# Learned estimates of DFT results for possibly hypothetical materials

Calculations on BiInS3 (Ama2) with ML-HSEsol yield a static ε_r of 23.2.
With ML-r²SCAN and HSE06, we obtain for BaCuGe2O6 (P212121) a static ε_r of 9.3.